Output of a DFT surrogate for possibly hypothetical materials:

We ran ML-r2SCAN with HSE06 band edges on the YB$_{2}$/In$_{2}$AsP (001) interface (remark: this method failed a lab check) and found that its electron barrier is -0.20 eV. We ran ML-r2SCAN with HSE06 band edges on PtGe2 on GaN(0001) (remark: this method failed a lab check) and found that its electron barrier is 1.23 eV. When the TiB/AlGaN$_{2}$ (000$\bar{1}$) interface is calculated with ML-r2SCAN with HSE06 band edges (remark: this method failed a lab check), the electron barrier is 0.97 eV. We ran ML-r2SCAN with HSE06 band edges on the HfRh/ZnS (001) interface (remark: this method failed a lab check) and found that its electron barrier is 0.93 eV. When the Ta$_{3}$B$_{4}$/Si (111) interface, with H segregation is calculated with ML-r2SCAN with HSE06 band edges (remark: this method failed a lab check), the electron barrier is 0.53 eV. We ran ML-r2SCAN with HSE06 band edges on the TiSe/Ga$_{2}$AsSb (110) interface (remark: this method failed a lab check) and found that its electron barrier is 0.23 eV. We ran ML-r2SCAN with HSE06 band edges on the VNi$_{3}$/ZnO (000$\bar{1}$) interface (remark: this method failed a lab check) and found that its electron barrier is 0.20 eV. We ran ML-r2SCAN with HSE06 band edges on TiCr2 on InGaAs2(001) (remark: this method failed a lab check) and found that its electron barrier is -0.06 eV. We ran ML-r2SCAN with HSE06 band edges on the IrSn/InGaAs$_{2}$ (110) interface (remark: this method failed a lab check) and found that its electron barrier is 0.01 eV. We ran ML-r2SCAN with HSE06 band edges on the VFe/Ge (111) interface (remark: this method failed a lab check) and found that its electron barrier is 0.53 eV. We ran ML-r2SCAN with HSE06 band edges on MgAg on 4H-SiC(0001) (remark: this method failed a lab check) and found that its electron barrier is 1.43 eV. When Hf3Ge2 on β-Ga2O3(-201) is calculated with ML-r2SCAN with HSE06 band edges (remark: this method failed a lab check), the electron barrier is -0.21 eV. We ran ML-r2SCAN with HSE06 band edges on YZn12 on 4H-SiC(000-1) (remark: this method failed a lab check) and found that its electron barrier is 2.61 eV. When the TiC/AlP (110) interface is calculated with ML-r2SCAN with HSE06 band edges (remark: this method failed a lab check), the electron barrier is 0.52 eV. We ran ML-r2SCAN with HSE06 band edges on the LaTe/AlN (0001) interface (remark: this method failed a lab check) and found that its electron barrier is 0.90 eV. We ran ML-r2SCAN with HSE06 band edges on the MgEr/GaAs (001) interface (remark: this method failed a lab check; 4f levels left out) and found that its electron barrier is 0.27 eV. When the Hf$_{2}$Ni/Si (110) interface, with Al segregation is calculated with ML-r2SCAN with HSE06 band edges (remark: this method failed a lab check), the electron barrier is 0.41 eV. We ran ML-r2SCAN with HSE06 band edges on the YGa$_{2}$/c-BN (001) interface (remark: this method failed a lab check) and found that its electron barrier is 3.11 eV. When the YPt$_{3}$/AlN (10$\bar{1}$0) interface is calculated with ML-r2SCAN with HSE06 band edges (remark: this method failed a lab check), the electron barrier is 2.99 eV. When the PdH/H-terminated diamond (001) interface is calculated with ML-r2SCAN with HSE06 band edges (remark: this method failed a lab check), the electron barrier is 4.88 eV. We ran ML-r2SCAN with HSE06 band edges on the Gd$_{3}$Si$_{5}$/CdTe (110) interface (remark: this method failed a lab check; 4f levels left out) and found that its electron barrier is 0.07 eV. We ran ML-r2SCAN with HSE06 band edges on the ScRh/AlSb (001) interface (remark: this method failed a lab check) and found that its electron barrier is 0.92 eV. We ran ML-r2SCAN with HSE06 band edges on the Rh$_{3}$Se$_{8}$/c-BN (001) interface (remark: this method failed a lab check) and found that its electron barrier is 3.65 eV. When the TaRu/β-Ga$_{2}$O$_{3}$ (001) interface is calculated with ML-r2SCAN with HSE06 band edges (remark: this method failed a lab check), the electron barrier is 0.12 eV. When the ZrNi/AlGaAs$_{2}$ (001) interface is calculated with ML-r2SCAN with HSE06 band edges (remark: this method failed a lab check), the electron barrier is 0.75 eV. When the Zr$_{3}$Si$_{2}$/Ge (111) interface is calculated with ML-r2SCAN with HSE06 band edges (remark: this method failed a lab check), the electron barrier is 0.51 eV. We ran ML-r2SCAN with HSE06 band edges on the Mo$_{8}$P$_{5}$/Si (111) interface (remark: this method failed a lab check) and found that its electron barrier is 0.51 eV. When the TiNi/Ga$_{2}$AsSb (110) interface is calculated with ML-r2SCAN with HSE06 band edges (remark: this method failed a lab check), the electron barrier is -0.03 eV. We ran ML-r2SCAN with HSE06 band edges on Ta2Si on AlN(0001) (remark: this method failed a lab check) and found that its electron barrier is 2.25 eV. We ran ML-r2SCAN with HSE06 band edges on YGa2 on 3C-SiC(001) (remark: this method failed a lab check) and found that its electron barrier is 0.49 eV. When the Sm/SiGe (001) interface is calculated with ML-r2SCAN with HSE06 band edges (remark: this method failed a lab check; 4f levels left out), the electron barrier is 0.28 eV. When the PdCu/Si (001) interface, with P segregation is calculated with ML-r2SCAN with HSE06 band edges (remark: this method failed a lab check), the electron barrier is 0.47 eV.